Predictions of a model fitted to DFT for known or invented materials (not simulated directly)

At the ML-DFT-r2SCAN level, Au7Zn3 [C2/m, no. 12] shows an incompressibility of 140 GPa.
At the ML-DFT-r2SCAN level, BaLaGe2 [Cmcm] shows an incompressibility of 44 GPa.
At the ML-DFT-r2SCAN level, B2O8PtZn3 [P-1, no. 2] shows an incompressibility of 154 GPa.
According to ML-DFT-r2SCAN, MgAlBO4 [P2] has an incompressibility of 171 GPa.
According to ML-DFT-r2SCAN, Au3Lu [Pmmn, no. 59] has an incompressibility of 126 GPa.
At the ML-r²SCAN+rVV10 level, Al3Cd6Cu3Ga3Te18Y [Pmn21, no. 31] shows an incompressibility of 43 GPa.
According to ML-DFT-r2SCAN, Ga3S6Sb [R3, no. 146] has an incompressibility of 35 GPa.
According to ML-DFT-r2SCAN, Y3MgO [Pm-3m] has an incompressibility of 72 GPa.
According to ML-r²SCAN+rVV10, OScZn [Pnma, no. 62] has an incompressibility of 109 GPa.
At the ML-r²SCAN+rVV10 level, CdMg3Na4O8S2Se4 [P4/mmm, no. 123] shows an incompressibility of 59 GPa.
According to ML-DFT-r2SCAN, O10Te2WY2 [C2/c, no. 15] has an incompressibility of 83 GPa.
According to ML-DFT-r2SCAN, BaAl2V2Zn6O [Cmmm] has an incompressibility of 83 GPa.
According to ML-r²SCAN+rVV10, Cs4SnTe4 [P-43m, no. 215] has an incompressibility of 12 GPa.
According to ML-DFT-r2SCAN, lutetium titanate [P21/c, no. 14] has an incompressibility of 126 GPa.
At the ML-DFT-r2SCAN level, InSbTe3 [P2/m, no. 10] shows an incompressibility of 23 GPa.
According to ML-DFT-r2SCAN, strontium triarsenide [P-1, no. 2] has an incompressibility of 42 GPa.
At the ML-r²SCAN+rVV10 level, AuBa2Bi10RhSr [P63/mmc, no. 194] shows an incompressibility of 48 GPa.
According to ML-DFT-r2SCAN, Rh4SiZn3 [I4/mmm, no. 139] has an incompressibility of 215 GPa.
At the ML-DFT-r2SCAN level, Hf2Sb2Ti3 [C2/m, no. 12] shows an incompressibility of 111 GPa.
At the ML-DFT-r2SCAN level, HoScSe [P4/nmm] shows an incompressibility of 78 GPa.
At the ML-DFT-PBEsol level, Ni14PdPt7 [P-1, no. 2] shows an incompressibility of 239 GPa.
At the ML-DFT-r2SCAN level, Be4N4Sn [P2/m, no. 10] shows an incompressibility of 189 GPa.
According to ML-DFT-r2SCAN, NbO24Pb8Zr7 [Pm-3m, no. 221] has an incompressibility of 158 GPa.
According to ML-DFT-r2SCAN, BaCo2BiB [I4mm] has an incompressibility of 60 GPa.